ML-r²SCAN with HSE06's shift predicts that amorphous silicon aluminum scandium oxynitride (Si0.58Al0.36Sc0.06O0.768N0.681) (remark: a learned potential made the glass; this method failed a lab check) has a predicted Tauc band gap of 4.64 eV. ML-r2SCAN meta-GGA predicts that Fe0.45P0.36Na0.19 amorphous alloy (remark: a learned potential made the glass; the modulus is about 15% above a fully relaxed glass's) has an E-modulus of 78 GPa. ML-r2SCAN meta-GGA predicts that AlZr6Co4 in Cmcm has a B_0 of 122 GPa. ML-r²SCAN+rVV10 gives a-S0.46Sb0.45Se0.09 (remark: a learned potential made the glass) a formation energy per atom (E_form) of -0.16 eV per atom. ML-r2SCAN meta-GGA gives BeSiB2 in P42/mmc a predicted band-gap energy of 0.00 eV. ML-r2SCAN meta-GGA gives the interchange of one As atom and one V atom in Hf4V6As5S5 in Cmmm (charge: 0) a defect formation energy E_form of a closely spaced antisite pair of 4.15 eV. ML-r2SCAN meta-GGA predicts that a-SiO2/(Zr,Gd)O_x/a-HfO2 (Zr:Gd = 75:25 in the interlayer) (remark: a learned potential made the glass; this method failed a lab check; the HfO2 is largely crystalline) has a V_t shift of -0.167 V. an ML model of a learned potential gives a-Si0.43Y0.34Mg0.23Ox a mass density (ρ) of 3.61 g/cm³. ML-r2SCAN meta-GGA predicts that the Sr3Rh2Au3(10-10) surface in P-62m has a ΔE_O* (r2SCAN) of -0.57 eV. ML-r²SCAN+rVV10 gives the I41/amd YVO4(100)/Pm-3m ZrRu(100) interface (remark: this method failed a lab check) a W_sep of 2.29 J/m^2. ML-r2SCAN meta-GGA predicts that Ca2P2O7 in Pnma has a hole effective mass of 4.2 m₀. ML-r2SCAN meta-GGA predicts that CsH2 in I4/mmm has a formation enthalpy of -0.17 eV per atom. ML-r2SCAN meta-GGA predicts that Y4Ti6PbSe11 in P1 has a predicted band-gap energy of 0.10 eV. ML-r2SCAN meta-GGA predicts that Sn dissolved in Mo at 650 K has a ΔG_seg (bulk → GB) of -0.92 eV. ML-r2SCAN meta-GGA predicts that MgZn2MoN4 in I-42m has a shear modulus of 67 GPa. ML-r²SCAN+rVV10 gives MnGeO4 in Pnma a formation enthalpy of -1.90 eV per atom. ML-r2SCAN meta-GGA gives SrZn2O3 in P212121 a lattice contribution to the thermal conductivity at room temperature (directional average, single isotope per element, r2SCAN + BTE) of 2.10 W m-1 K-1. ML-r²SCAN+rVV10 with HSE06 band edges predicts that the interface between Ga(010) and diamond-structured C(001) has a φ_Bn of 4.38 eV. ML-r²SCAN+rVV10 with HSE06 band edges predicts that Fm-3m Al(111) on R-3m KYS2(0001) (remark: this method failed a lab check) has a φ_Bn of 2.95 eV. ML-r²SCAN with HSE06 band edges predicts that Nb on Si's site in Cd3SiO5 in P4/nmm (remark: further charges may be stable) has a charge-state transition level (+/0) referenced to the VBM of 2.51 eV. ML-r2SCAN meta-GGA gives Ga25Pd27Sn26 in R3 a B_0 of 102 GPa. ML-HSE06 hybrid DFT gives Se-site N in Ba2P2Se6 in P21/c (remark: further charges may be stable) an acceptor ionization energy (0/-) of 0.86 eV. ML-r2SCAN meta-GGA predicts that the (01-12) surface of Rb4Na8Lu3Sc9O24 in P-3m1 has a ΔE_C* (r2SCAN) of 3.99 eV. ML-r2SCAN meta-GGA gives the neutral Ru vacancy in SmRu2Si2 in I4/mmm (under ruthenium-rich conditions) a formation energy E_f of 2.60 eV. an ML model of a dielectric-dependent hybrid+SOC gives the junction between PbZrO3 and PbSnO3 on KNbO3(001) (remark: this method failed a lab check) a CBO (PbSnO3 − PbZrO3) of -0.34 eV. ML-r2SCAN meta-GGA predicts that the YPt5Sb(101) surface in P4/mmm has an E_surf of 1.50 J/m^2. ML-r²SCAN+rVV10 gives NbTe2I2 in C2/m a hole effective mass of 1.56 m₀. ML-r²SCAN+rVV10 gives SrBeTe2 in P2/m a shear modulus of 18.2 GPa. ML-r²SCAN+rVV10 gives the P-4m2 AlInAs2(100) [zincblende (110)]/P63/mmc WS2(0001) interface (remark: this method failed a lab check) a W_sep of 0.23 J/m^2. an ML model of a dielectric-dependent hybrid+SOC gives the junction between La0.5Y0.5Al0.5Sc0.5O3 and BaTiO3 on LSAT(001) (remark: this method failed a lab check) a VBO (La0.5Y0.5Al0.5Sc0.5O3 − BaTiO3) of -0.37 eV. ML-r2SCAN meta-GGA gives In3CoAg5Ru6 in P-1 a shear modulus of 46.9 GPa. ML-r2SCAN meta-GGA gives HfZrCSb in P63mc a predicted band-gap energy of 0.00 eV.